Estimates from a network trained on simulations for possibly hypothetical materials (not first-principles results).

Crystal & Functional & Remark & Valence band discontinuity ΔE$_{v}$ (positive if higher in the first layer) [eV] \\
\hline
GaAs0.1875Sb0.8125/In0.8125Al0.125Ga0.0625As0.0625P0.9375 on InP(001) & ML-HSE06 with spin–orbit coupling & this method failed a lab check & 1.11 \\
ZnSe$_{0.8125}$S$_{0.1875}$/Ge$_{0.09375}$Si$_{0.90625}$ heterojunction grown on GaAs(001) & ML-HSE06 with spin–orbit coupling & this method failed a lab check & -0.91 \\
In0.5Ga0.5As/Zn0.125Cd0.4375Mg0.4375S on GaAs(001) & ML-HSE06 with spin–orbit coupling & this method failed a lab check & 2.00 \\
Hg$_{0.5}$Zn$_{0.5}$S$_{0.0625}$Se$_{0.9375}$/Al$_{0.625}$In$_{0.375}$Sb heterojunction grown on InP(001) & ML-HSE06 with spin–orbit coupling & this method failed a lab check & -1.20 \\
In$_{0.125}$Ga$_{0.875}$As$_{0.1875}$Sb$_{0.8125}$/In$_{0.875}$Al$_{0.0625}$Ga$_{0.0625}$As heterojunction grown on GaSb(001) & ML-HSE06 with spin–orbit coupling & this method failed a lab check & 0.51 \\
Ga$_{0.125}$In$_{0.875}$As/Ga$_{0.6875}$In$_{0.3125}$Sb heterojunction grown on GaSb(001) & ML-HSE06 with spin–orbit coupling & this method failed a lab check & -0.64 \\
Zn$_{0.4375}$Mg$_{0.5625}$S$_{0.5625}$Se$_{0.4375}$/In$_{0.4375}$Al$_{0.125}$Ga$_{0.4375}$P heterojunction grown on In$_{0.375}$Al$_{0.625}$As(001) & ML-HSE06 with spin–orbit coupling & this method failed a lab check & -1.18 \\
Ga$_{0.8125}$Al$_{0.1875}$As/Mg$_{0.625}$Cd$_{0.375}$Se heterojunction grown on GaAs(001) & ML-HSE06 with spin–orbit coupling & this method failed a lab check & 1.19 \\
AlSb$_{0.5}$As$_{0.5}$/GaSb$_{0.4375}$As$_{0.5625}$ heterojunction grown on InP(110) & ML-HSE06 with spin–orbit coupling & this method failed a lab check & -0.43 \\
Cd$_{0.8125}$Hg$_{0.1875}$Se/Ga$_{0.8125}$Al$_{0.1875}$Sb heterojunction grown on InP(001) & ML-HSE06 with spin–orbit coupling & this method failed a lab check & -1.31 \\
GaAs0.5625Sb0.4375/In0.25Al0.75As on In0.5625Ga0.4375As(001) & ML-HSE06 with spin–orbit coupling & this method failed a lab check & 0.70 \\
Si0.71875Ge0.28125/Al0.8125Ga0.1875P on GaAs(001) & ML-HSE06 with spin–orbit coupling & this method failed a lab check & 0.82 \\
Mg$_{0.9375}$Hg$_{0.0625}$Te/Zn$_{0.3125}$Cd$_{0.6875}$Se$_{0.125}$Te$_{0.875}$ heterojunction grown on Hg$_{0.5}$Zn$_{0.5}$Te(110) & ML-HSE06 with spin–orbit coupling & this method failed a lab check & -0.52 \\
Zn$_{0.75}$Hg$_{0.25}$Se/Ga$_{0.25}$Al$_{0.75}$P heterojunction grown on GaP(001) & ML-HSE06 with spin–orbit coupling & this method failed a lab check & 0.48 \\
indium antimonide/In$_{0.8125}$Al$_{0.1875}$As$_{0.5}$Sb$_{0.5}$ heterojunction grown on InP$_{0.1875}$Sb$_{0.8125}$(001) & ML-HSE06 with spin–orbit coupling & this method failed a lab check & 0.26 \\
Ga$_{0.4375}$In$_{0.5625}$As/In$_{0.125}$Al$_{0.625}$Ga$_{0.25}$As$_{0.5}$Sb$_{0.5}$ heterojunction grown on InP(001) & ML-HSE06 with spin–orbit coupling & this method failed a lab check & -0.15 \\
Ga$_{0.4375}$In$_{0.5625}$As/In$_{0.3125}$Ga$_{0.6875}$As$_{0.75}$Sb$_{0.25}$ heterojunction grown on GaSb(001) & ML-HSE06 with spin–orbit coupling & this method failed a lab check & -0.20 \\
Zn$_{0.5}$Mg$_{0.5}$S$_{0.375}$Se$_{0.625}$/Zn$_{0.5625}$Hg$_{0.4375}$S heterojunction grown on ZnSe(110) & ML-HSE06 with spin–orbit coupling & this method failed a lab check & -0.29 \\
In0.5Al0.5P/In0.1875Ga0.8125As0.75P0.25 on InP(110) & ML-HSE06 with spin–orbit coupling & this method failed a lab check & -0.60 \\
Ga$_{0.125}$In$_{0.875}$As/Al$_{0.3125}$Ga$_{0.6875}$As$_{0.0625}$Sb$_{0.9375}$ heterojunction grown on GaSb(001) & ML-HSE06 with spin–orbit coupling & this method failed a lab check & -0.38 \\
Al$_{0.875}$In$_{0.125}$Sb/aluminum antimonide heterojunction grown on GaSb(001) & ML-HSE06 with spin–orbit coupling & this method failed a lab check & 0.11 \\
gallium phosphide/AlP$_{0.125}$As$_{0.875}$ heterojunction grown on AlAs$_{0.125}$P$_{0.875}$(001) & ML-HSE06 with spin–orbit coupling & this method failed a lab check & 0.06 \\
Cd$_{0.75}$Zn$_{0.25}$Se/ZnTe$_{0.5}$Se$_{0.5}$ heterojunction grown on InP(001) & ML-HSE06 with spin–orbit coupling & this method failed a lab check & -0.49 \\
InP$_{0.0625}$As$_{0.9375}$/Al$_{0.9375}$In$_{0.0625}$Sb heterojunction grown on GaSb(110) & ML-HSE06 with spin–orbit coupling & this method failed a lab check & -0.32 \\
Al0.0625Ga0.9375P0.375Sb0.625/In0.25Al0.75As0.875P0.125 on Zn0.5Cd0.3125Mg0.1875Te(001) & ML-HSE06 with spin–orbit coupling & this method failed a lab check & 0.60 \\
In0.0625Al0.9375Sb/Hg0.0625Zn0.8125Cd0.125Te on GaSb(001) & ML-HSE06 with spin–orbit coupling & this method failed a lab check & 0.33 \\
In$_{0.1875}$Al$_{0.125}$Ga$_{0.6875}$As/ZnTe$_{0.25}$Se$_{0.75}$ heterojunction grown on Ge(001) & ML-HSE06 with spin–orbit coupling & this method failed a lab check & 0.45 \\
In$_{0.3125}$Ga$_{0.6875}$As$_{0.5}$P$_{0.5}$/Al$_{0.875}$In$_{0.125}$P heterojunction grown on GaAs(001) & ML-HSE06 with spin–orbit coupling & this method failed a lab check & 0.67 \\
In$_{0.125}$Ga$_{0.875}$As$_{0.1875}$Sb$_{0.8125}$/In$_{0.625}$Ga$_{0.375}$As$_{0.5625}$P$_{0.4375}$ heterojunction grown on Ga$_{0.25}$Al$_{0.75}$As(001) & ML-HSE06 with spin–orbit coupling & this method failed a lab check & 1.04 \\
In0.5625Ga0.4375As/ZnS0.375Se0.625 on InP(001) & ML-HSE06 with spin–orbit coupling & this method failed a lab check & 0.79 \\
AlAs0.5625Sb0.4375/InAs0.8125P0.1875 on InP(110) & ML-HSE06 with spin–orbit coupling & this method failed a lab check & -0.16 \\
Ga$_{0.1875}$In$_{0.8125}$As/GaP$_{0.1875}$As$_{0.8125}$ heterojunction grown on In$_{0.625}$Ga$_{0.375}$As$_{0.375}$P$_{0.625}$(001) & ML-HSE06 with spin–orbit coupling & this method failed a lab check & 0.11 \\